Output of a DFT surrogate for real and hypothetical materials (not calculations).

Within ML-r²SCAN+rVV10, NaMgZnAlS4 (P-42c) is found to have an estimated electronic band gap of 3.31 eV.
Nd₃Th₂Ni₈B₁₂ (P4) was studied in ML-r2SCAN (remark: 4f levels left out), where its estimated electronic band gap equals 0.00 eV.